Approximate values from a learned model.

ML-r2SCAN with HSE06 band edges run on OsO2 on SiGe(001) (remark: this method failed a lab check) finished: electron injection barrier = 0.67 eV
ML-r2SCAN+rVV10 run on amorphous Sn40Ga22Si28Se10 (remark: a learned potential made the glass) finished: Young's modulus = 65 GPa
ML-r2SCAN+U run on triclinic vanadium chromium oxide V5Cr3O20 [P-1] finished: hole effective mass = 8.7 mₑ
ML-r2SCAN+rVV10 run on OsO2 (110)/W (110) interface (remark: this method failed a lab check) finished: work of separation (WoS) = 3.90 J/m^2
ML-r2SCAN run on tetragonal Ba-In-Ag-Sn compound Ba2In4AgSn3 [P-4m2] finished: ΔHf = -0.43 eV atom⁻¹
ML-HSE06 run on rhombohedral nickel tungsten oxide Ni3WO6 [R-3], N_O center (remark: further charges may be stable) finished: ε(0/+1) − Ev = 1.04 eV
ML-DD-RSH-CAM run on SrGa2As2 [P2/m], N on As's site (remark: further charges may be stable) finished: ε(0/+1) − Ev = 0.01 eV
ML-r2SCAN+U run on monoclinic Cs8Fe2NiO11Y [C2] (remark: without LO-TO splitting) finished: top zone-centre optical mode = 733 cm^-1
ML-r2SCAN run on trigonal lanthanum aluminum nitride LaAl3N4 [P3121], 300 K finished: isotopically pure lattice thermal conductivity = 10.7 W/m·K
ML-r2SCAN run on triclinic yttrium silver oxide Y3AgO6 [P-1] finished: static relative permittivity = 15.0
ML-r2SCAN+rVV10 run on V(110) on SrSnO3(001) (orthorhombic perovskite structure) (remark: this method failed a lab check) finished: work of separation (WoS) = 4.06 J/m^2
ML-r2SCAN run on amorphous B0.43Al0.38Ca0.19O0.645N0.507 (remark: a learned potential made the glass) finished: total dielectric constant (electronic + ionic) = 8.5
ML-r2SCAN with HSE06 band edges run on CaGe/ZnSe (001) Schottky contact (remark: this method failed a lab check) finished: electron injection barrier = 0.35 eV
ML-r2SCAN+rVV10 with HSE06 band edges run on SnO2 (110)/Ta (110) interface finished: electron injection barrier = -0.49 eV
ML-r2SCAN on a learned potential's paths run on orthorhombic GeLaLiO4 [Pbcn], V_O migration, ion charge: -2, path: the easiest finished: migration energy = 0.46 eV
ML-HSE06 + spin-orbit coupling run on Al0.375Ga0.625As0.4375P0.5625/Al0.5Ga0.5As0.8125P0.1875 grown on GaAs(001) (remark: this method failed a lab check) finished: conduction band offset (second layer relative to the first layer) = 0.12 eV
ML-r2SCAN+rVV10 with HSE06 band edges run on Na2CdGeTe2Se2 [C2], Cd vacancy (remark: further charges may be stable) finished: ε(-1/0) − Ev = 0.60 eV
ML-r2SCAN run on cubic Ag [Fm-3m], dilute Mo impurity finished: ΔH_sol (elemental solute reference) = 2.63 eV
ML-r2SCAN with HSE06 band edges run on PdCu/AlGaN2 (0001) Schottky contact (remark: this method failed a lab check) finished: electron injection barrier = 1.89 eV
ML-r2SCAN+rVV10 run on monoclinic magnesium cadmium beryllium telluride Mg2CdBe2Te5 [C2] finished: ΔHf = -0.66 eV atom⁻¹
ML-r2SCAN+rVV10 with HSE06 band edges run on Fm-3m ErSb(100) on P21/c TaON(100) (remark: this method failed a lab check; 4f levels left out) finished: electron injection barrier = 0.34 eV
ML-r2SCAN+rVV10 run on amorphous Se71Zr29 oxide (remark: a learned potential made the glass) finished: ΔEf = -1.82 eV atom⁻¹
ML-r2SCAN run on cubic Ba2O6TeZn (111) surface [Fm-3m] finished: specific surface energy = 1.09 J/m^2
ML-r2SCAN run on orthorhombic calcium rhodium palladium silicide CaRhPdSi [Cmcm] finished: estimated energy gap = 0.00 eV